Estimated by a model fitted to DFT

{"formula": "rhombohedral LaAlO3", "case": "chlorine at the oxygen position paired with carbon at the oxygen position (ClO–CO)", "xc": "ML-HSE06", "association energy (positive means attraction) for C_O^6+ + Cl_O^+ → (C_O-Cl_O)^7+ [eV]": -0.52}
{"formula": "diamond cubic Si", "sg": "Fd-3m", "case": "interstitial Co next to interstitial H", "xc": "ML-estimated HSE06", "association energy (positive means attraction) for p-type limit, EF = Ev [eV]": -0.2}
{"formula": "zinc-blende InP", "sg": "F-43m", "case": "phosphorus on the indium site paired with hafnium at the indium position (PIn–HfIn)", "xc": "ML-predicted HSE06", "association energy (positive means attraction) for Hf_In^+ + P_In^2+ → (Hf_In-P_In)^3+ [eV]": -0.55}
{"formula": "beta-Ga2O3", "sg": "C2/m", "case": "silicon at the gallium position paired with niobium at the gallium position (SiGa–NbGa)", "xc": "surrogate HSE06", "association energy (positive means attraction) for Nb_Ga^+ + Si_Ga^+ → (Nb_Ga-Si_Ga)^2+ [eV]": -0.29}
{"formula": "2H-WS2", "case": "yttrium at the tungsten position paired with titanium at the tungsten position (YW–TiW)", "xc": "surrogate HSE06", "association energy (positive means attraction) for neutral pair from neutral constituents [eV]": 0.59}
{"formula": "monoclinic HfO2", "sg": "P21/c", "case": "interstitial lithium atom paired with boron at the hafnium position (Li_i–B_Hf)", "xc": "ML-predicted HSE06", "association energy (positive means attraction) for B_Hf^- + Li_i^+ → (B_Hf-Li_i)^0 [eV]": 1.53}
{"formula": "zinc-blende ZnS", "sg": "F-43m", "case": "scandium at the zinc position paired with nickel at the zinc position (ScZn–NiZn)", "xc": "estimated HSE06", "association energy (positive means attraction) for Ni_Zn^0 + Sc_Zn^+ → (Ni_Zn-Sc_Zn)^+ [eV]": 0.07}
{"formula": "cubic BN", "case": "rhenium at the boron position paired with aluminum at the boron position (ReB–AlB)", "xc": "ML-predicted HSE06", "association energy (positive means attraction) for neutral pair from neutral constituents [eV]": 0.34}
{"formula": "bixbyite In2O3", "sg": "Ia-3", "case": "interstitial nickel atom paired with strontium at the indium position (Ni_i–Sr_In)", "xc": "surrogate HSE06", "association energy (positive means attraction) for neutral pair from neutral constituents [eV]": 2.49}
{"formula": "HfSiO4", "sg": "I41/amd", "case": "interstitial nickel atom paired with lanthanum at the silicon position (Ni_i–La_Si)", "xc": "ML-estimated HSE06", "association energy (positive means attraction) for La_Si^- + Ni_i^2+ → (La_Si-Ni_i)^+ [eV]": 1.52}
{"formula": "HfZrO4", "sg": "Pc", "case": "Ta on Hf's site next to interstitial Fe, an ordered alloy", "xc": "ML-estimated HSE06", "association energy (positive means attraction) for Ta_Hf^- + Fe_i^0 → (Ta_Hf-Fe_i)^- [eV]": 0.63}
{"formula": "cubic diamond (C)", "case": "titanium at a substitutional site paired with nitrogen at a substitutional site (TiC–NC)", "xc": "surrogate HSE06", "association energy (positive means attraction) for n-type limit, EF = Ec [eV]": 2.38}